Values estimated by a neural network for materials that may not exist.

Compound & Method & Φ$_{Bn}$ [eV] \\
\hline
β-NaFeO2-type LiGaO$_2$ (100) with a La (111) overlayer & ML-r2SCAN+rVV10 with HSE06 band edges & 0.69 \\
shcherbinaite-type V$_2$O$_5$ (001) with a Sn (100) overlayer & ML-r2SCAN+rVV10 with HSE06 band edges & 0.49 \\
SiO$_2$ (001) (α-cristobalite type) with a Sc (0001) overlayer & ML-r2SCAN+rVV10 with HSE06 band edges & 2.38 \\
TiAl(101) on LaPO4(001) (monazite structure) & ML-r2SCAN+rVV10 with HSE06 band edges & 2.49 \\
antifluorite-type Li$_2$O (110) with a Fe (110) overlayer & ML-r2SCAN+rVV10 with HSE06 band edges & 3.13 \\
SrO-terminated cubic perovskite-type SrTiO$_3$ (001) with an Ag (001) overlayer & ML-r2SCAN+rVV10 with HSE06 band edges & 1.35 \\
paratellurite-type TeO$_2$ (101) with a CuZn (110) overlayer & ML-r2SCAN+rVV10 with HSE06 band edges & 1.53 \\
spinel-type ZnGa$_2$O$_4$ (001) with a NiAl (110) overlayer & ML-r2SCAN+rVV10 with HSE06 band edges & 0.59 \\
scheelite-type PbWO$_4$ (101) with a Zn (0001) overlayer & ML-r2SCAN+rVV10 with HSE06 band edges & 1.79 \\
β-NaFeO2-type LiGaO$_2$ (010) with an Al$_3$Sc (111) overlayer & ML-r2SCAN+rVV10 with HSE06 band edges & 0.89 \\
Ni(111) on SnO2(101) (rutile structure) & ML-r2SCAN+rVV10 with HSE06 band edges & 0.05 \\
Rh(111) on SnO2-ended BaSnO3(001) (cubic perovskite structure) & ML-r2SCAN+rVV10 with HSE06 band edges & 0.33 \\
BaO-terminated cubic perovskite-type BaZrO$_3$ (001) with an Y (0001) overlayer & ML-r2SCAN+rVV10 with HSE06 band edges & 0.34 \\
orthorhombic perovskite-type NaTaO$_3$ (120) with a Rh (111) overlayer & ML-r2SCAN+rVV10 with HSE06 band edges & 0.72 \\
bixbyite-type Y$_2$O$_3$ (110) with a Ru (0001) overlayer & ML-r2SCAN+rVV10 with HSE06 band edges & 2.41 \\
orthorhombic perovskite-type LaInO$_3$ (100) with a Tl (0001) overlayer & ML-r2SCAN+rVV10 with HSE06 band edges & 1.33 \\
berlinite-type AlPO$_4$ (10$\bar{1}$2) with a Pt$_3$Sn (111) overlayer & ML-r2SCAN+rVV10 with HSE06 band edges & 3.52 \\
Pb(111) on LaInO3(001) (orthorhombic perovskite structure) & ML-r2SCAN+rVV10 with HSE06 band edges & 1.46 \\
baryte-type BaSO$_4$ (001) with a Ce (001) overlayer & ML-r2SCAN+rVV10 with HSE06 band edges & 2.31 \\
Sr-terminated orthorhombic perovskite-type SrHfO$_3$ (101) with a V (110) overlayer & ML-r2SCAN+rVV10 with HSE06 band edges & 1.32 \\
Zr-terminated orthorhombic perovskite-type CaZrO$_3$ (010) with an Au (001) overlayer & ML-r2SCAN+rVV10 with HSE06 band edges & 2.83 \\
Sr-terminated orthorhombic perovskite-type SrHfO$_3$ (101) with an Ir (001) overlayer & ML-r2SCAN+rVV10 with HSE06 band edges & 2.65 \\
matlockite-type BiOCl (001) with a Tl (0001) overlayer & ML-r2SCAN+rVV10 with HSE06 band edges & -0.22 \\
fluorite-type SrF$_2$ (110) with a Rh (111) overlayer & ML-r2SCAN+rVV10 with HSE06 band edges & 4.37 \\